Estimates for ideal, clean interfaces

Task: estimate the ML-predicted r2SCAN+rVV10 result for Pd3Sn(111) (Pm-3m)/Ni3Si(100) (Pm-3m).
Answer: interfacial work of separation 3.94 J/m2

Task: estimate the ML-predicted r2SCAN+rVV10 result for Pbcn Mo2C(010) on I-42d CuGaSe2(101) (remark: this method failed a lab check: work of separation).
Answer: interfacial work of separation 2.48 J/m2